Surrogate-model predictions

{"formula": "B4 ZnO", "case": "complex of N on the O sublattice and the C_i defect at nearest-neighbour separation", "xc": "ML-estimated HSE06", "energy gain upon N_O(0) + C_i(+2) → N_O–C_i(+2) [eV]": 1.71}
{"formula": "alpha-SnO", "case": "extra, interstitial copper atom next to an extra, interstitial lithium atom", "xc": "estimated HSE06", "binding energy for E_F pinned at the valence band's top [eV]": -0.02}
{"formula": "C", "sg": "Fd-3m", "case": "extra, interstitial Mn atom beside a H atom at an interstitial site", "xc": "ML-estimated HSE06", "binding energy at E_F = the valence band's top [eV]": 0.28}
{"formula": "zircon, ZrSiO4", "case": "La on the Si sublattice next to Ti at a site normally held by Si", "xc": "estimated HSE06", "reaction energy gain for La_Si(+1) + Ti_Si(0) → La_Si–Ti_Si(+1) [eV]": 0.38}
{"formula": "rhombohedral LaAlO3", "sg": "R-3c", "case": "first-neighbour pair formed by a single B atom replacing Al and the Hf_La substitutional defect", "xc": "surrogate HSE06", "binding energy of the neutral pair [eV]": 0.17}
{"formula": "HfZrO4", "sg": "Pc", "case": "lanthanum replacing a hafnium atom beside indium at a hafnium site, an ordered alloy", "xc": "surrogate HSE06", "binding energy (positive if they attract) (In_Hf(0) + La_Hf(0) → In_Hf–La_Hf(0)) [eV]": 0.93}
{"formula": "wurtzite AlN", "case": "complex of a Ti atom occupying an Al site and an extra, interstitial Mn atom", "xc": "surrogate HSE06", "defect-pair binding energy for Ti_Al(+1) + Mn_i(+1) → Ti_Al–Mn_i(+2) [eV]": -0.12}
{"formula": "monoclinic HfO2", "sg": "P21/c", "case": "In on Hf's site next to K on Hf's site", "xc": "ML-predicted HSE06", "binding energy evaluated at the conduction band's bottom [eV]": -0.39}
{"formula": "β-Si3N4", "case": "Sb-on-Si substitution as a nearest neighbour of the C-on-Si substitution", "xc": "ML-predicted HSE06", "pair binding energy at total charge +1 [eV]": 0.57}
{"formula": "tetragonal SrTiO3", "case": "La on Sr's site next to Re on Ti's site", "xc": "ML-HSE06", "pair binding energy (La_Sr(+1) + Re_Ti(-1) → La_Sr–Re_Ti(0)) [eV]": -0.01}
{"formula": "4H-SiC", "case": "complex of Ga at a site normally held by C and O at a site normally held by C at nearest-neighbour separation", "xc": "ML-estimated HSE06", "energy released by the reaction Ga_C(-1) + O_C(+1) → Ga_C–O_C(0) [eV]": 1.14}
{"formula": "hexagonal GaN", "case": "C_N-Ca_Ga complex", "xc": "ML-predicted HSE06", "binding energy of the complex formed via C_N(-1) + Ca_Ga(-1) → C_N–Ca_Ga(-2) [eV]": -1.16}
{"formula": "cubic Y2O3", "sg": "Ia-3", "case": "S_O-Si_Y pair", "xc": "surrogate HSE06", "neutral complex dissociation energy [eV]": 1.28}
{"formula": "hafnon, HfSiO4", "case": "single Si vacancy with one Al atom in place of a host Hf atom as its nearest neighbour", "xc": "surrogate HSE06", "pair binding energy at total charge -5 [eV]": -1.02}
{"formula": "A-type La2O3", "case": "Al_La-Sc_La complex", "xc": "estimated HSE06", "binding energy (positive if they attract) (Al_La(-1) + Sc_La(0) → Al_La–Sc_La(-1)) [eV]": 0.05}
{"formula": "In0.5Ga0.5As, with In and Ga in alternate (001) planes (the real alloy is mostly random)", "case": "molybdenum atom occupying an indium site paired with silicon replacing an indium atom", "xc": "ML-HSE06", "pair binding energy at total charge +1 [eV]": -0.04}
{"formula": "2H-WS2", "case": "complex of an empty S lattice site and Re occupying one W site at nearest-neighbour separation", "xc": "ML-estimated HSE06", "binding energy associated with Re_W(+1) + v_S(0) → Re_W–v_S(+1) [eV]": 0.02}
{"formula": "α-Al2O3", "case": "single Sn atom replacing Al immediately neighbouring a single C interstitial", "xc": "estimated HSE06", "complex binding energy, Sn_Al(-1) + C_i(-2) → Sn_Al–C_i(-3) [eV]": 0.41}
{"formula": "bixbyite In2O3", "sg": "Ia-3", "case": "complex of Nb in place of one In atom and an O vacancy", "xc": "ML-HSE06", "binding energy with the Fermi level at mid-gap [eV]": -1.28}
{"formula": "β-Ga2O3", "sg": "C2/m", "case": "Al on Ga's site next to interstitial Cu", "xc": "ML-predicted HSE06", "equilibrium binding energy at mid-gap [eV]": 0.04}
{"formula": "zinc-blende InP", "sg": "F-43m", "case": "As on In's site next to Te on P's site", "xc": "ML-HSE06", "defect-pair binding energy for As_In(0) + Te_P(+1) → As_In–Te_P(+1) [eV]": 0.62}
{"formula": "bulk 2H-WSe2", "case": "tin substituting for tungsten next to a vacancy on the selenium site", "xc": "estimated HSE06", "binding energy of the pair in charge state 0 [eV]": 0.63}
{"formula": "α-quartz GeO2", "case": "Cu substituting for Ge as a nearest neighbour of the N_O substitutional defect", "xc": "ML-estimated HSE06", "binding energy (positive if they attract) (Cu_Ge(0) + N_O(+2) → Cu_Ge–N_O(+2)) [eV]": 3.85}
{"formula": "2H-MoS2", "sg": "P63/mmc", "case": "interstitial Cu next to interstitial O", "xc": "surrogate HSE06", "neutral-state association energy [eV]": 0.14}